According to ML-DFT-r2SCAN, an amorphous SiO₂/HfO₂ stack with an oxide layer whose cations are 75% tantalum and 25% calcium (remark: a learned potential made the glass; this method failed a lab check; the HfO2 is largely crystalline) has a threshold shift of -0.316 V.
According to ML-DFT-r2SCAN, an amorphous SiO₂/HfO₂ stack with an oxide layer whose cations are 75% gallium and 25% sodium (remark: a learned potential made the glass; this method failed a lab check; the HfO2 is largely crystalline) has a threshold shift of -0.476 V.
According to ML-DFT-r2SCAN, an amorphous SiO₂/HfO₂ stack with an oxide layer whose cations are 75% thulium and 25% carbon (remark: a learned potential made the glass; this method failed a lab check; the HfO2 is largely crystalline) has a threshold shift of -0.292 V.
At the ML-DFT-r2SCAN level, an amorphous SiO₂/HfO₂ stack with an oxide layer whose cations are 75% vanadium and 25% indium (remark: a learned potential made the glass; this method failed a lab check; the HfO2 is largely crystalline) shows a threshold shift of -0.179 V.
According to ML-DFT-r2SCAN, an amorphous SiO₂/HfO₂ stack with an oxide layer whose cations are 75% scandium and 25% zirconium (remark: a learned potential made the glass; this method failed a lab check; the HfO2 is largely crystalline) has a threshold shift of -0.099 V.
At the ML-DFT-r2SCAN level, an amorphous SiO₂/HfO₂ stack with an oxide layer whose cations are 75% sodium and 25% cesium (remark: a learned potential made the glass; this method failed a lab check; the HfO2 is largely crystalline) shows a threshold shift of -1.917 V.
At the ML-DFT-r2SCAN level, an amorphous SiO₂/HfO₂ stack with an oxide layer whose cations are 75% lithium and 25% scandium (remark: a learned potential made the glass; this method failed a lab check; the HfO2 is largely crystalline) shows a threshold shift of -0.715 V.
According to ML-DFT-r2SCAN, an amorphous SiO₂/HfO₂ stack with an oxide layer whose cations are 50% silver and 50% praseodymium (remark: a learned potential made the glass; this method failed a lab check; the HfO2 is largely crystalline) has a threshold shift of -0.862 V.
According to ML-DFT-r2SCAN, an amorphous SiO₂/HfO₂ gate stack with 3.6×10¹⁴ cations/cm² in its TiO_x dipole layer (remark: a learned potential made the glass; this method failed a lab check; the HfO2 is largely crystalline) has a threshold shift of -0.090 V.
At the ML-DFT-r2SCAN level, an amorphous SiO₂/HfO₂ stack with an oxide layer whose cations are 75% europium and 25% rubidium (remark: a learned potential made the glass; this method failed a lab check; the HfO2 is largely crystalline) shows a threshold shift of -0.847 V.
At the ML-DFT-r2SCAN level, an amorphous SiO₂/HfO₂ stack with an oxide layer whose cations are 50% silver and 50% strontium (remark: a learned potential made the glass; this method failed a lab check; the HfO2 is largely crystalline) shows a threshold shift of -1.169 V.
At the ML-DFT-r2SCAN level, an amorphous SiO₂/HfO₂ stack with an oxide layer whose cations are 50% dysprosium and 50% protactinium (remark: a learned potential made the glass; this method failed a lab check; the HfO2 is largely crystalline) shows a threshold shift of -0.183 V.
At the ML-DFT-r2SCAN level, an amorphous SiO₂/HfO₂ stack with an oxide layer whose cations are 75% cesium and 25% aluminum (remark: a learned potential made the glass; this method failed a lab check; the HfO2 is largely crystalline) shows a threshold shift of -1.750 V.
According to ML-DFT-r2SCAN, an amorphous SiO₂/HfO₂ stack with an oxide layer whose cations are 50% titanium and 50% zirconium (remark: a learned potential made the glass; this method failed a lab check; the HfO2 is largely crystalline) has a threshold shift of -0.059 V.
At the ML-DFT-r2SCAN level, an amorphous SiO₂/HfO₂ stack with an oxide layer whose cations are 50% lanthanum and 50% vanadium (remark: a learned potential made the glass; this method failed a lab check; the HfO2 is largely crystalline) shows a threshold shift of -0.386 V.
According to ML-DFT-r2SCAN, an amorphous SiO₂/HfO₂ stack with an oxide layer whose cations are 75% magnesium and 25% scandium (remark: a learned potential made the glass; this method failed a lab check; the HfO2 is largely crystalline) has a threshold shift of -0.312 V.
At the ML-DFT-r2SCAN level, an amorphous SiO₂/HfO₂ stack with an oxide layer whose cations are 50% beryllium and 50% polonium (remark: a learned potential made the glass; this method failed a lab check; the HfO2 is largely crystalline) shows a threshold shift of -0.630 V.
At the ML-DFT-r2SCAN level, an amorphous SiO₂/HfO₂ stack with an oxide layer whose cations are 75% yttrium and 25% indium (remark: a learned potential made the glass; this method failed a lab check; the HfO2 is largely crystalline) shows a threshold shift of -0.330 V.
According to ML-DFT-r2SCAN, amorphous SiO2/HfO2 with an oxide layer of 75% V and 25% Ce (remark: a learned potential made the glass; this method failed a lab check; the HfO2 is largely crystalline) has a threshold shift of -0.356 V.
According to ML-DFT-r2SCAN, amorphous SiO2/HfO2 with an oxide layer of Th, at 10.9×10¹⁴ cations/cm² (remark: a learned potential made the glass; this method failed a lab check; the HfO2 is largely crystalline) has a threshold shift of -0.413 V.
At the ML-DFT-r2SCAN level, an amorphous SiO₂/HfO₂ stack with an oxide layer whose cations are 50% promethium and 50% titanium (remark: a learned potential made the glass; this method failed a lab check; the HfO2 is largely crystalline) shows a threshold shift of -0.282 V.
At the ML-DFT-r2SCAN level, an amorphous SiO₂–HfO₂ dielectric stack whose Mg–Sn–O interlayer contains 3.6×10¹⁴ cations per square centimetre (50% Mg and 50% Sn) (remark: a learned potential made the glass; this method failed a lab check; the HfO2 is largely crystalline) shows a threshold shift of -0.164 V.
According to ML-DFT-r2SCAN, an amorphous SiO₂–HfO₂ dielectric stack whose Mg–W–O interlayer contains 3.6×10¹⁴ cations per square centimetre (50% Mg and 50% W) (remark: a learned potential made the glass; this method failed a lab check; the HfO2 is largely crystalline) has a threshold shift of -0.200 V.
At the ML-DFT-r2SCAN level, an amorphous SiO₂/HfO₂ stack with an oxide layer whose cations are 75% titanium and 25% holmium (remark: a learned potential made the glass; this method failed a lab check; the HfO2 is largely crystalline) shows a threshold shift of -0.111 V.